Surrogate-model predictions

Within ML-predicted HSE06, the Au_Si-K_i complex in diamond cubic Si is found to have a binding energy with the Fermi level at the valence band's top of 0.11 eV.

Se on the O site paired with an Y_Al substitution in alpha-Al2O3 [R-3c] was studied in ML-estimated HSE06, where its equilibrium binding energy at mid-gap equals 0.16 eV.

The nearest-neighbour pair of an interstitial F atom and the As_Zn substitutional defect in wurtzite ZnO was studied in ML-HSE06, where its complex binding energy with E_F at the valence band's top equals 0.74 eV.

La on Si's site next to interstitial C in 4H-SiC [P63mc] was studied in estimated HSE06, where its binding energy for all-neutral constituents equals 2.01 eV.

The Mg monovacancy next to F at a site normally held by O in rock-salt MgO was studied in surrogate HSE06, where its energy gain upon F_O(+1) + v_Mg(-1) → F_O–v_Mg(0) equals 1.02 eV.

Within estimated HSE06, a Na atom occupying a Ti site next to an extra, interstitial Ni atom in tetragonal SrTiO3 is found to have a pair binding energy at total charge +1 of 0.45 eV.

As substituting for Ga next to a Ta_Ga substitution in zinc-blende GaAs [F-43m] was studied in ML-predicted HSE06, where its binding energy associated with As_Ga(+1) + Ta_Ga(+1) → As_Ga–Ta_Ga(+2) equals 0.12 eV.

C on the N site paired with a F atom at an interstitial site in wurtzite GaN was studied in estimated HSE06, where its binding energy (positive if they attract) (C_N(0) + F_i(0) → C_N–F_i(0)) equals 1.78 eV.